Learned estimates of DFT results (not calculations)

ML-r2SCAN+rVV10 predicts that amorphous Se46W33Ge21 oxide (remark: a learned potential made the glass) has an energy of formation from the elements of -1.67 eV atom⁻¹.
ML-r2SCAN+rVV10 gives amorphous Sb-Se-In (36 at.% Se and 21 at.% In, balance Sb) (remark: a learned potential made the glass) an energy of formation from the elements of -0.20 eV atom⁻¹.
ML-r2SCAN+rVV10 gives amorphous Si75Mg25 oxynitride with 17% N (remark: a learned potential made the glass) an energy of formation from the elements of -2.60 eV atom⁻¹.
ML-r2SCAN+rVV10 predicts that amorphous AlLuSiON (26.2 at.% Al, 12 at.% Lu, 6.2 at.% Si, 27.8 at.% O and 27.8 at.% N) (remark: a learned potential made the glass) has an energy of formation from the elements of -2.33 eV atom⁻¹.
ML-r2SCAN+rVV10 predicts that amorphous Hf-H-B (39 at.% H and 9 at.% B, balance Hf, 2.216 g/cm3) (remark: a learned potential made the glass) has an energy of formation from the elements of -0.35 eV atom⁻¹.
ML-r2SCAN+rVV10 gives amorphous zirconium niobium barium oxide (Nb/(Zr+Nb+Ba) = 0.21, Ba/(Zr+Nb+Ba) = 0.14) (remark: a learned potential made the glass) an energy of formation from the elements of -3.46 eV atom⁻¹.
ML-r2SCAN+rVV10 gives amorphous SiB$_{1.326}$ (2.437 g/cm3) (remark: a learned potential made the glass) an energy of formation from the elements of 0.29 eV atom⁻¹.
ML-r2SCAN meta-GGA gives amorphous Ca-Hf (39 at.% Hf, balance Ca) (remark: a learned potential made the glass) an energy of formation from the elements of 0.26 eV atom⁻¹.
ML-r2SCAN+rVV10 predicts that amorphous TeSiON (25.7 at.% Te, 12.1 at.% Si, 35.5 at.% O and 26.7 at.% N) (remark: a learned potential made the glass) has an energy of formation from the elements of -1.08 eV atom⁻¹.
ML-r2SCAN+rVV10 gives amorphous Co70Zn30 oxide (remark: a learned potential made the glass) an energy of formation from the elements of -1.57 eV atom⁻¹.
ML-r2SCAN+rVV10 predicts that amorphous Hf-Ti-Zr-O (cation ratio Hf:Ti:Zr = 49:44:7) (remark: a learned potential made the glass) has an energy of formation from the elements of -3.54 eV atom⁻¹.
ML-r2SCAN meta-GGA predicts that amorphous Co36Fe29B35 (remark: a learned potential made the glass) has an energy of formation from the elements of -0.04 eV atom⁻¹.